These calculated values have been blurred a little, so none is exact

Formula  Space group  Case  Functional  Result
AlN  -  complex formed by substitutional Ti on the Al site and substitutional Sc on the Al site  approximate hybrid DFT (HSE06)  binding energy (positive if they attract) (Sc_Al(0) + Ti_Al(0) → Sc_Al–Ti_Al(0)) -0.02 eV
HfO<sub>2</sub>  Pca2<sub>1</sub>  complex formed by substitutional Y on the Hf site and substitutional Y on the Hf site  approximate hybrid DFT (HSE06)  binding energy (positive if they attract) (Y_Hf(0) + Y_Hf(0) → Y_Hf–Y_Hf(0)) 0.07 eV
4H-SiC  P63mc  Sc on Si's site next to interstitial H  approximate hybrid DFT (HSE06)  binding energy (positive if they attract) (between neutral defects) 3.21 eV
θ-Al<sub>2</sub>O<sub>3</sub>  -  O-vacancy-assisted migration of O-site N, 1+ charge state  approximate hybrid DFT (HSE06)  migration barrier (along [0 1 0]) 3.08 eV